Machine-learning estimates, not calculations

surrogate r2SCAN predicts that the +1 state of Ni_int in HfO2 in Pca21 (polar orthorhombic) has a migration barrier of 1.69 eV.